These notes report only estimates from a machine-learned model of what the named methods would give, not calculations or measurements. Some random noise has been added.

The table lists the ML-HSE06 pair stabilization energy (energy saved by combining two neutral defects into a neutral complex) for Bi occupying one O site immediately neighbouring the Cr interstitial in Ga2O3 as about 1.4 eV.
With ML-HSE06, the neutral binding energy (referenced to the two isolated neutral defects, positive if pairing is favoured) for Co at an interstitial site next to N at an interstitial site in CdTe is 3.31 eV.
The ML-HSE06 functional places the neutral-state binding energy for Ge at a site normally held by Zn and one Cl atom in an interstitial position on neighbouring sites in zinc-blende ZnSe at 2.7 eV.
Method: ML-HSE06; property: neutral complex binding energy; structure: ZrSiO4 containing the Ag_i defect and a single F atom replacing O as nearest neighbours; value: 0.2 eV.
With exchange and correlation described by ML-HSE06, the neutral-pair binding energy (positive when the pair is more stable than its separate neutral parts) for an interstitial Zn atom next to a single Zr interstitial in cubic BN is about 0.5 eV.
ML-HSE06 | a defect pair in monolayer MoTe2 with an added C atom on top of the layer next to Zn at a site normally held by Te | binding energy (separated minus paired, all defects neutral) | 1.7 eV
What does ML-HSE06 give for the defect-pair binding energy (all species neutral, positive for attraction) of Ca substituting for Ge immediately neighbouring substitutional F on the O site in rutile GeO2? 4.06 eV.
Going by ML-HSE06, the binding energy (cost of moving the two defects far apart, all species neutral) for zinc-blende CdTe with Li at an interstitial site sitting right next to the Cl-on-Te substitution should be 0.4 eV.
In the ML-HSE06 description of a pair of adjacent defects in AlAs comprising the Co-on-Al substitution and interstitial Al, the pair binding strength (energy by which the neutral pair lies below its separate neutral constituents) is 1.75 eV.
Here the pair stabilization energy (energy saved by combining two neutral defects into a neutral complex) for a pair of adjacent defects in wurtzite BeO comprising one N atom in an interstitial position and an interstitial Co atom is given by ML-HSE06 as about 5.99 eV.
